Predictions of a model fitted to DFT for possibly hypothetical materials (not calculations).

- Pt3Pb/O-terminated diamond(110) Schottky junction: ML-DFT-r2SCAN interfacial energy 2.1 J/m^2
- VTe2/1L-SnS2: ML-r²SCAN+rVV10 unrelaxed W_sep 0.3 J/m^2
- tetragonal Sr3Ti2O7(001) covered by high-temperature BaGeO3(001): ML-r²SCAN+rVV10 with HSE06 band edges band offset VBM(BaGeO3) − VBM(Sr3Ti2O7) -1.7 eV
- GaN covered by amorphous Y0.7Ta0.3O1.8: ML-r²SCAN with hybrid band edges (remark: a learned potential made the glass; this method failed a lab check) conduction band discontinuity (Y0.7Ta0.3O1.8 relative to GaN) 1.6 eV
- RaZnB2O5 (C2): ML-DFT-r2SCAN ε_∞ 2.9
- 1L-WS2 covered by amorphous Hf0.8Be0.2O1.54N0.17: ML-r²SCAN with hybrid band edges (remark: a learned potential made the glass; this method failed a lab check) conduction band discontinuity (Hf0.8Be0.2O1.54N0.17 relative to WS2) 1.9 eV
- Ac3GeTe2(110) surface (I4/mmm): ML-r²SCAN+D4 work function φ 2.7 eV
- Ga0.875In0.125N/AlN interface on a (0001) GaN substrate: ML-HSE06 with spin–orbit coupling (remark: this method failed a lab check) band offset CBM(AlN) − CBM(In0.125Ga0.875N) 1.7 eV
- CaLa6In2Se7S6 (I422): ML-DD-r²SCANH with spin-orbit coupling predicted energy gap 2.6 eV
- LaAgHf2N4 (lanthanum silver hafnium nitride) (P-3m1), V(La)^{×}, La-rich regime: ML-DFT-r2SCAN E_f 6.7 eV
- NbCu3Sb4P8O32 (C2): ML-DFT-r2SCAN incompressibility 47 GPa
- Ni(111)/1L-GaTe: ML-r²SCAN+rVV10 with HSE06 band edges (remark: this method failed a lab check) n-SBH 0.7 eV
- GaSb0.5As0.5/In0.25Al0.5625Ga0.1875As0.625Sb0.375 interface on a (001) InP substrate: ML-HSE06 with spin–orbit coupling (remark: this method failed a lab check) band offset CBM(In0.25Al0.5625Ga0.1875As0.625Sb0.375) − CBM(GaAs0.5Sb0.5) 0.3 eV
- V3Co3Si3PC (R-3m), (P_Co + Co_P) defect complex, charge: 0: ML-DFT-r2SCAN energy required to interchange two atoms on nearby lattice sites 2.9 eV
- CaTc on amorphous ZrO2: ML-DFT-r2SCAN (remark: a learned potential made the glass) rigid work of separation 3.1 J/m^2
- bismite-type Bi2O3(−101) covered by Sn(100): ML-r²SCAN+rVV10 (remark: this method failed a lab check) work of separation W_sep 0.5 J/m^2
- BeOs on amorphous SiO2: ML-DFT-r2SCAN (remark: a learned potential made the glass; this method failed a lab check) eWF 4.2 eV
- monolayer antimonene on NbC(100): ML-r²SCAN+rVV10 unrelaxed W_sep 0.8 J/m^2
- rutile-type RuO2(101) on a cubic SrS(100) substrate: ML-r²SCAN+rVV10 with HSE06 band edges (remark: this method failed a lab check) n-SBH 2.2 eV
- NaTaO3/NaSbO3 interface on a (001) La0.5Bi0.5AlO3 substrate: an ML model of a dielectric-dependent hybrid with spin–orbit coupling (remark: this method failed a lab check) band offset VBM(NaTaO3) − VBM(NaSbO3) 0.6 eV
- 1T-TaS2/1L-MoS2: ML-r²SCAN+rVV10 with HSE06 band edges (remark: this method failed a lab check) n-SBH 1.1 eV
- K6LiGe4Te11 (C2/m), V(Te): ML-DD-RSH-CAM (remark: further charges may be stable) acceptor ionization energy (0/−1) 1.6 eV
- orthorhombic RuP2(010)/tetragonal CuGaSe2(110) stack: ML-r²SCAN+rVV10 (remark: this method failed a lab check) work of separation W_sep 1.0 J/m^2
- HgZn3Se4 (P-43m), Hg vacancy: ML-DFT-HSE06 (remark: further charges may be stable) acceptor ionization energy (0/−1) 0.4 eV
- Ba8PdN2 (barium palladium nitride) (C2/m), V(N)^{×}, N-rich regime: ML-DFT-r2SCAN E_f 1.7 eV
- Tl(0001)/1L-ZrSe2: ML-r²SCAN+rVV10 unrelaxed W_sep 0.6 J/m^2
- Zn2Cu2Hg5Se4S4 (P-1): ML-r²SCANh ε_∞ 9
- amorphous BiSiS (atomic ratio Bi:Si:S = 25:24:51): ML-r²SCAN+rVV10 (remark: a learned potential made the glass) ρ 3.7 g/cm^3
- amorphous W59B24Fe17: ML-DFT-r2SCAN (remark: a learned potential made the glass) energy of formation from the elements 0.2 eV per atom
- amorphous Nb20.6Hf9.3O70.1: ML-r²SCAN with HSE06's shift (remark: a learned potential made the glass; this method failed a lab check) predicted Tauc optical gap 4.3 eV
- AgInSn2Se6 (silver indium tin selenide) (C2/c): ML-DFT-r2SCAN ε_s 14
- TlScSe2 (thallium scandium selenide) (R-3m): ML-DFT-r2SCAN E_form -1.5 eV per atom